Machine-learning estimates, not calculations

| formula | theory | remark | work of interfacial separation [J/m2] |
|---|---|---|---|
| CaCN2(11-20)/MgB7(001) | ML-estimated r2SCAN+rVV10 | - | 1.27 |
| NbIr(101)/Cu6Sn5(001) | ML-estimated r2SCAN+rVV10 | - | 2.87 |
| BiO2(100)/MgTiO3(01-12) | ML-estimated r2SCAN+rVV10 | - | 1.15 |
| LaRh2(111)/PrMg(100) | ML-estimated r2SCAN+rVV10 | - | 2.58 |
| PdCu3(111)/TiRe(111) | ML-estimated r2SCAN+rVV10 | - | 3.93 |
| P63/mmc AuSn(10-10) on P63/mmc TiSe(10-10) | ML-estimated r2SCAN+rVV10 | - | 0.81 |
| Cu3Al(001)/La2O2S(01-11) | ML-estimated r2SCAN+rVV10 | this method failed a lab check: work of separation | 0.92 |
| BaO(100)/ZnSnP2(110) | ML-estimated r2SCAN+rVV10 | - | 0.78 |
| AuSn(0001)/TiAl(101) | ML-estimated r2SCAN+rVV10 | - | 2.76 |
| AgAlSe2(101)/TlInSe2(211) | ML-estimated r2SCAN+rVV10 | - | 0.58 |
| K2S3(110)/CaAgAs(0001) | ML-estimated r2SCAN+rVV10 | - | 0.77 |
| TmTl(110)/Bi2Te2S(0001) | ML-estimated r2SCAN+rVV10 | this method failed a lab check: work of separation | 1.12 |
| Fm-3m GdSb(100) on P-6m2 MoP(10-11) | ML-estimated r2SCAN+rVV10 | - | 2.67 |
| AlN(11-20)/RuAs2(010) | ML-estimated r2SCAN+rVV10 | - | 1.57 |
| Ti2AlC(0001)/YPt2(111) | ML-estimated r2SCAN+rVV10 | - | 4.86 |
| Nb3Si2(100)/Pd7Se4(010) | ML-estimated r2SCAN+rVV10 | - | 3.72 |